A machine-learned model estimated all of the following values to approximate the stated functional; they are not calculations or measurements. Some random noise has been added.

Checked the surrogate HSE pair binding energy for neutral pair from neutral constituents (energy cost of separating the pair) for Mn incorporated on the Al sublattice complexed with Si incorporated on the Al sublattice in wurtzite aluminium nitride (P63mc) and got 0.8 eV.
For reference, the surrogate HSE complex binding energy (positive means attraction) for neutral defects for the Ti–Ge complex (Ti(i)–Ge(Al)) in aluminum arsenide is about 0.7 eV.
The surrogate HSE data give the binding energy Eb (positive = bound) for neutral defects for a F substitutional on O neighboring a Sr substitutional on Si in alpha-quartz silicon(IV) oxide as about 7.9 eV.
Question: For a nearest-neighbor Se_C–Bᵢ pair in diamond (C), what is the binding energy Eb (neutral defects, positive means attraction) in surrogate HSE? Answer: 2.21 eV.
For the binding energy of the complex for neutral defects (positive if bound) of the C-Ti pair (C(Al)–Ti(Al)) in wurtzite AlN, surrogate HSE yields 0.92 eV.
Density functional theory with surrogate HSE puts the complex binding energy for neutral defects (isolated defects minus complex) for Cu_N-Zr_Si in disilicon dinitride oxide (Si2N2O) (#36) at 0.9 eV.
Based on surrogate HSE, the association energy (positive means attraction) for neutral defects for Ag in an interstitial position neighboring W in an interstitial position (Agᵢ–Wᵢ) in cubic scandium oxide (#206) is estimated at about -0.4 eV.
For a Ba_Hf-Ti_i pair in monoclinic hafnium(IV) oxide, the pair binding energy (neutral defects, > 0 is attractive) expected from surrogate HSE is 5.8 eV.
For a system consisting of the Te_{O}-Zr_{i} complex in cassiterite (SnO2), the surrogate HSE complex binding energy (isolated defects minus complex) for neutral pair from neutral constituents is 0.5 eV.
With exchange and correlation described by surrogate HSE, the binding energy (positive if they attract) (between neutral defects) for a nearest-neighbor Ag(i)–Mo(Y) pair in C-type Y2O3 is about 0.6 eV.
With the surrogate HSE functional, the binding energy (positive if they attract) (between neutral defects) for a vanadium interstitial defect next to a C-for-As substitution in cubic GaAs works out to 2.1 eV.
The surrogate HSE functional places the pairing energy (neutral defects, positive = bound) for a vacancy of O next to Cl on O's site in bixbyite In2O3 (Ia-3) at about -0.75 eV.
The surrogate HSE functional places the neutral binding energy (referenced to the two isolated neutral defects, positive if pairing is favoured) for an added N atom on top of the layer paired with Fe occupying one W site at nearest-neighbour distance in WS2 monolayer at 1.04 eV.
Surrogate HSE predicts the E$_b$ (neutral pair from neutral constituents, > 0 is attractive) for a vacancy of Te next to interstitial Mo in zinc-blende CdTe (F-43m) to be 0.6 eV.
The surrogate HSE functional places the pairing energy (isolated neutral defects minus neutral pair, positive if bound) for Ni at a site normally held by W immediately neighbouring Hf substituting for W in WS2 monolayer at 0.98 eV.
